compound, space group, functional, result
Fe₃Al(110) (Fm3̄m) deposited on GaN(110) (F4̄3m), -, ML-r2SCAN+rVV10, interface dipole (ID) 0.40 eV
Ru₂Al₅Ta, No. 139, ML-DFT (r2SCAN), C11 285 GPa
Na2TeO3, P21/c, ML-DFT (r2SCAN), F_vib including zero-point energy at 100 K 50.0 meV atom⁻¹
Sn₃Hg₄Br₁₀, No. 15, ML-DFT (r2SCAN), electronic band gap at the r2SCAN level without SOC 1.97 eV